Q: What does ML-r2SCAN meta-GGA give for a neutral Zn vacancy in Ba₃Au₃Zn (space group Imm2, No. 44) (under zinc-rich conditions)?
A: The defect formation energy is 0.38 eV.

Task: estimate the ML-r2SCAN meta-GGA result for a neutral Cu vacancy in Cu₃Se₂Te (space group Cmcm, No. 63) (under copper-rich conditions).
Answer: defect formation energy 0.48 eV

Task: estimate the ML-r2SCAN meta-GGA result for a neutral Al vacancy in SrAu₉Al₂ (space group I4₁/amd, No. 141) (under aluminum-rich conditions).
Answer: defect formation energy 1.28 eV

Task: estimate the ML-r2SCAN+rVV10 result for a neutral Ca vacancy in Ca₄SnBi₄ (space group P4̄3n, No. 218) (under calcium-rich conditions).
Answer: defect formation energy 3.15 eV

Task: estimate the ML-r2SCAN+rVV10 result for a neutral Se vacancy in GePSe (space group Pnna, No. 52) (under selenium-rich conditions).
Answer: defect formation energy 1.71 eV

Q: What does ML-r2SCAN meta-GGA give for a neutral In vacancy in Ag₄ZnIn₂ (space group C2/m, No. 12) (under indium-rich conditions)?
A: The defect formation energy is 0.70 eV.

Task: estimate the ML-r2SCAN meta-GGA result for a neutral Ru vacancy in Zr₃Zn₂Ru₃ (space group P4/mmm, No. 123) (under ruthenium-rich conditions).
Answer: defect formation energy 1.75 eV

Task: estimate the ML-r2SCAN+rVV10 result for a neutral Te vacancy in KBa6MgBi3Te3 (space group R3) (Te-rich).
Answer: defect formation energy 4.54 eV

Task: estimate the ML-r2SCAN meta-GGA result for a neutral U vacancy in U4MnAl2RuC2 (space group Cm) (U-rich).
Answer: defect formation energy 2.92 eV

Q: What does ML-HSE06 hybrid DFT give for a neutral O vacancy in Ca2AlSi2AtO11 (space group P21/m) (O-rich)?
A: The defect formation energy is 0.58 eV.

Task: estimate the ML-r2SCAN meta-GGA result for a neutral K vacancy in potassium hexafluorotitanate (space group P6₃mc, No. 186) (under potassium-rich conditions).
Answer: defect formation energy 8.14 eV

Q: What does ML-r2SCAN+rVV10 give for a neutral O vacancy in Se₆O₁₀N₁₀F₂ (space group P2₁/c, No. 14) (under oxygen-rich conditions)?
A: The defect formation energy is 1.21 eV.

Task: estimate the ML-r2SCAN meta-GGA result for a neutral Sc vacancy in scandium digermanide (space group P6/mmm, No. 191) (under scandium-rich conditions).
Answer: defect formation energy 2.66 eV

Q: What does ML-r2SCAN meta-GGA give for a neutral P vacancy in Pb4InP2 (space group Cmcm) (P-rich)?
A: The defect formation energy is 0.72 eV.

Task: estimate the ML-r2SCAN meta-GGA result for a neutral Pd vacancy in Ni₆PdAl (space group P4/mmm, No. 123) (under palladium-rich conditions).
Answer: defect formation energy 1.65 eV

Q: What does ML-r2SCAN meta-GGA give for a neutral Sc vacancy in ScRhIrSi₂ (space group I4̄m2, No. 119) (under scandium-rich conditions)?
A: The defect formation energy is 3.83 eV.